Formula; Space group; Case; Functional; Remark; Result
Cs2TeCl6; Fm-3m; -; ML-hybrid DFT (HSE06); -; high-frequency dielectric constant 3.24
ScP on diamond(110); -; -; ML-r²SCAN with HSE06 band edges; this method failed a lab check; n-type SBH 4.18 eV
non-crystalline Zr21.8Y18.5O36.4N23.3; -; -; ML-r²SCAN+rVV10; a learned potential made the glass; dens. 5.30 g/cm³
AlF3 (11-20) grown on rhombohedral Ga2O3 (01-12); -; -; ML-r²SCAN+rVV10; this method failed a lab check; interfacial work of separation 1.55 J m⁻²
Ca3Th2SnN6; C2/m; at 300 K; ML-DFT (r2SCAN); -; monoisotopic lattice thermal conductivity 4.2 W/m·K
Ba3 Ga2 Ge3; Cmcm, no. 63; Ge and Ba on each other's sites, charge: 0; ML-DFT (r2SCAN); -; swap energy ΔE_swap for two nearby atoms 2.96 eV
As4 Ga3 Lu1; P-43m, no. 215; neutral arsenic vacancy defect, under arsenic-rich conditions; ML-DFT (r2SCAN); -; ΔEf 3.12 eV
Ta-terminated Ta2N (10−11) (ε-Fe2N structure)–Pd (001) interface; -; -; ML-r²SCAN+rVV10; this method failed a lab check; interfacial work of separation 5.42 J m⁻²